Machine-learning estimates, not calculations

Formula	Symmetry	System	Method	Remark	Result
HfO2	Pca21	nearest-neighbour pair of Fe on the Hf sublattice and interstitial H	ML-predicted HSE06	-	binding energy (positive if they attract) (between neutral defects) 4.64 eV
zinc-blende GaAs	-	strontium at a gallium site paired with an extra, interstitial hydrogen atom	ML-HSE06	-	binding energy (Fermi level at the valence band's top) 0.76 eV
wurtzite ZnO	P63mc	Ge on Zn's site next to interstitial vanadium (V, which isn't a vacancy)	estimated HSE	-	E_bind for (Ge_Zn–vanadium_i) (q = 0) formed from Ge_Zn (q = 0) + vanadium_i (q = +1) + e⁻ (positive if bound) 0.79 eV
θ-Al2O3	-	interstitial Ni in charge state +1	ML-r2SCAN	-	long-range migration barrier 0.17 eV
monoclinic ZrO2	-	In_Zr-K_i pair	ML-estimated HSE06	-	complex binding energy with E_F at the host's own trapped hole's level 0.07 eV
4H-SiC	-	N in place of one C atom next to a Sb atom occupying a C site	surrogate HSE06	shallow levels aren't counted	ε(+1/0) above the valence band maximum 2.76 eV
zinc-blende ZnSe	-	complex of a single Sn atom replacing Zn and an extra Zn atom between lattice sites at nearest-neighbour separation	estimated HSE06	shallow levels aren't counted	(+4/+2) level measured from the valence band maximum 0.53 eV
hexagonal La2O3	-	La-site Ba with an adjacent La vacancy, q = -4	estimated r2SCAN	-	migration barrier 2 eV
α-Ge	-	P on Ge's site next to interstitial Fe	ML-estimated HSE06	-	Fermi-level-dependent binding energy at the valence band's top -0.27 eV
diamond cubic Si	Fd-3m	Au substituting for Si paired with substitutional Pt on the Si sublattice	surrogate HSE06	-	neutral complex dissociation energy 1.48 eV
bixbyite In2O3	Ia-3	O monovacancy in the first coordination shell of substitutional Mo on the In site	ML-HSE06	shallow levels aren't counted	transition level below conduction band (+4/+3) 0.98 eV
rutile TiO2	-	Zn at a site normally held by Ti as a nearest neighbour of the Sn_Ti substitutional defect	surrogate HSE06	-	binding energy (Fermi level at mid-gap) -0.04 eV
2H-WSe2	P63/mmc	Na on the W site paired with substitutional Sc on the W sublattice	estimated HSE06	shallow levels aren't counted	transition level above valence band (-1/-2) 0.82 eV
bixbyite Y2O3	-	one B atom in place of a host Y atom with a single Se atom replacing O as its nearest neighbour	ML-estimated HSE06	-	fixed-charge binding energy (q = -1) 1.51 eV
wurtzite GaN	-	complex of Na on the Ga site and Zn on the Ga site	ML-predicted HSE06	-	binding energy (positive if they attract) (Na_Ga(-1) + Zn_Ga(-1) → Na_Ga–Zn_Ga(-2)) -0.09 eV
alpha-quartz SiO2	-	Be-on-Si substitution with Fe on the Si sublattice as its nearest neighbour	ML-predicted HSE06	-	energy lowering upon pairing, Be_Si(0) + Fe_Si(+1) → Be_Si–Fe_Si(+1) 1.24 eV